Surrogate-model predictions for possibly hypothetical materials (not calculations):

ML-r²SCAN+rVV10 predicts that Fm-3m Pt(111) on Fm-3m TiC(100) (remark: this method failed a lab check) has a work of separation (WoS) of 3.43 J/m².
ML-r²SCAN+rVV10 predicts that a film of Sr<sub>2</sub>GeSe<sub>4</sub>(010) on Ge(100) (remark: this method failed a lab check) has a work of separation (WoS) of 0.77 J/m².